# Output of a DFT surrogate for real and hypothetical materials (not simulated directly)

Calculations on Mg<sub>3</sub>Zn<sub>7</sub>Ge [P3m1, No. 156] with ML-r²SCAN yield an interband ε2 (3 eV) of 13.
With ML-r²SCAN, we obtain for BaCa2P3Pd9 [P4/nbm] an interband ε2 (3 eV) of 10.